None of the values below was calculated or measured; each is a machine-learned estimate of what the named method would yield. Some random noise has been added.

The table lists the surrogate HSE06 pairing energy (isolated neutral defects minus neutral pair, positive if bound) for the nearest-neighbour pair of an extra Co atom between lattice sites and the Hf interstitial in SiGe as 1.7 eV.
Density functional theory with surrogate HSE06 puts the defect binding energy (pair and separate parts all uncharged, positive means bound) for the Ge monovacancy with a single Co atom replacing Ge as its nearest neighbour in germanium at 0.9 eV.
[surrogate r2SCAN] The work of separation (relaxed separated slabs minus the joined interface, per unit area, with the impurity on its preferred side) for Ni2B(101) (CuAl2 structure) covered first with 7.5e14 B atoms per square centimetre and then with Sn(100) (remark: not checked against measurements) is 1.21 J/m2.
Surrogate HSE06 predicts the neutral complex binding energy for the defect formed when the Cd monovacancy captures a single Au interstitial in CdTe to be 1.84 eV.
Surrogate r2SCAN | an interface between YS and Si(111) containing one As atom in place of a host Si atom (remark: an idealized interface) | segregation energy per atom (most stable interface position minus a position inside the semiconductor) | about -0.9 eV
Surrogate HSE06 binding energy (neutral pair relative to its separate neutral parts, positive if bound) for a defect pair in fluorite CaF2 with an interstitial Na atom next to an extra Mo atom between lattice sites: -0.5 eV.
Surrogate r2SCAN puts the work of separation (relaxed, with the impurity staying on whichever surface gives the lower energy) for a film of NiAl(110) on rutile-type MgF2(110) with Mn at an areal density of 12.6 nm^-2 at the interface (remark: not checked against measurements) at about 0.2 J/m².
The surrogate r2SCAN functional places the relaxed separation work (lower of the values for leaving the impurity on the film or on the substrate) for the Pd(001)/X2 oxyorthosilicate-type Y2SiO5(-111) interface with 5.3 atoms/nm² of B (remark: not checked against measurements) at 1.03 J/m2.
Q: What is the surrogate HSE06 neutral-state binding energy for the nearest-neighbour pair of an interstitial Au atom and a single Cr atom replacing Ga in wurtzite GaN? A: 0.8 eV.
Checked the surrogate HSE06 defect-pair binding energy for the N-on-Si substitution with the Pt interstitial as its nearest neighbour in SiGe (F-43m) (remark: all defects neutral) and got 1.1 eV.
System: Zr at an interstitial site and one O atom in place of a host As atom side by side in zinc-blende GaAs (remark: all defects neutral); functional: surrogate HSE06; defect-pair binding energy: 1.8 eV.
Method: surrogate HSE06; property: interstitial trapping energy; structure: the Ni_i defect bound to a vacancy decorated with three Si on adjacent substitutional sites in Ge (Fd-3m) (remark: all defects neutral); value: 3.65 eV.
